Machine-learning estimates for materials that may not exist (not calculations):

| compound | symmetry | case | theory | result |
|---|---|---|---|---|
| Cs2TlF3 | C2/m | - | ML-r2SCAN shifted to the HSE06 gap | Abbe no. 35.5 |
| Cu2Au4Zn5 | P2/m | - | ML-r²SCAN | C44 39.2 GPa |
| RuZn2H6 | Fm-3m | - | ML-r²SCAN | band gap Eg neglecting spin-orbit coupling (r2SCAN) 2.55 eV |
| Cs2CoGeO4 | Cmc21 | - | ML-r2SCAN+U shifted to the HSE06 gap | predicted energy difference ΔE (absorption onset minus band gap) 0.417 eV |
| Pd2AuGe4 | R-3m | - | ML-r²SCAN | bulk modulus under hydrostatic loading 109 GPa |
| Tl2Te | R3 | - | ML-r2SCAN+rVV10 shifted to the HSE06 gap | optical birefringence (λ → ∞) 0.188 |
| ZrSiSnO6 | P42/mnm | - | ML-r2SCAN+U shifted to the HSE06 gap | n(E ⊥ c) at 589 nm 1.97 |
| CsTbZnSe3 | Cmcm | at 300 kelvin | ML-r2SCAN+rVV10 | lattice thermal conductivity of a polycrystal with 100 nm grains 1.24 W/m·K |
| MgTa2MoO9 | C2/m | - | ML-r2SCAN+U+rVV10 | total magnetic moment per atom 0.000 μB per atom |
| C2/c Nb2O5(100) on Pnma PbCl2(001), fit 3 | - | - | ML-r2SCAN+rVV10 | interface dipole Δ 0.43 eV |
| CaCs2F8 | I422 | - | ML-r²SCAN | vibrational Helmholtz energy A_vib at 50 K 34.6 meV atom⁻¹ |
| tetragonal InGaAs2 (100) [zincblende (110)] covered by orthorhombic Ca3AsN (100), lattice match 2 | - | - | ML-r2SCAN+rVV10 with HSE06 band edges | CBO (Ca3AsN relative to InGaAs2) 1.17 eV |